# Output of a DFT surrogate for real and hypothetical materials

Calculations on Cs₂TeCl₆(100) deposited on Ba₄Sb₂O(001) with ML-r2SCAN+rVV10 (remark: this method failed a lab check) yield a work of separation of 0.2 J/m².

Calculations on the Pt₃Si/a-SiO₂ interface with ML-r²SCAN (remark: a learned potential made the glass; this method failed a lab check) yield an effective work function of 4.9 eV.